Estimates, from a fitted model

For each compound: ML-estimated Debye temperature [K]; ML-estimated Youngs modulus [GPa]
TbCuCo2: 282, 115
Pr3Zn15Co16Ni2: 335, 142
Ca3Gd2Mn6P8: 350, 111
Ce3P: 193, 69
YbPd1.98Cu0.02Pb: 147, 60
Ba0.85Rh2Al2As12: 313, 117
cubic SnFeIrAl (F-43m): 347, 212
AgTeS3: 172, 28.3
BaEu: 113, 17.3
CuSi2Pd2: 327, 153
LiV: 334, 47.1
Ir4Si7Ta4: 328, 275
Sr8Y23.07C22.93: 316, 81
Fe1.74Cu0.03Ni0.96Ru0.27P: 402, 194
ZrSiRh: 399, 265
Cs7Hg2I8Br3: 86.5, 12.5
LuCo6Ge6: 458, 248
Os2C7O6.99S0.01: 233, 26.8
YSiPt: 303, 171
NaGe2As2: 245, 52
SrBPt: 253, 99
CeCrSi3: 370, 178
CsTl2I3: 94.8, 15.9
H4Se5S: 170, 16.5